Estimates for ideal, clean interfaces

estimated r2SCAN+rVV10 gives P6/mmm BaAg5(0001) on I4/mmm TaNi2(001) a work of separation of 2.88 J m⁻².